Machine-learning estimates for materials that may not exist.

monoclinic Sc7Ni9Ge2Ir10 (Pm), (001) face; an ML model of the study of adsorption in HSE06 (starting from r2SCAN's structures); energy of adsorption of CO from the Heyd–Scuseria–Ernzerhof (HSE06) functional: -2.2 eV
tetragonal Ba4Al2S2Se5 (P4/mbm), Sn on the Al site; ML-DD-RSH-CAM (remark: further charges may be stable); (0/1-) acceptor level above the valence band: 2.3 eV
Al0.37Si0.29B0.29P0.05O1.695 glass; ML-r2SCAN+rVV10 (remark: a learned potential made the glass); modulus of elasticity in tension: 65 GPa
AuSn2Bi (Cmcm); ML-r²SCAN; intrinsic resistivity at 300 K: 35 uOhm cm